Neural-network predictions for possibly hypothetical materials (not first-principles results).

## Ca2GeIrO6 (P2_1/c)
ML-r²SCAN results
T_MFA: 44 K

## In0.1875Ga0.8125As0.25Sb0.75/GaSb on GaSb(001)
ML-HSE06 + spin-orbit coupling results
predicted E_g(GaSb): 0.582 eV

## VTi4O (Pnc2)
ML-r²SCAN results
reflectivity (450 nm): 52.9 %

## Ag3PdSr4 (Pmm2)
ML-r²SCAN results
unscreened Drude plasma energy: 3.88 eV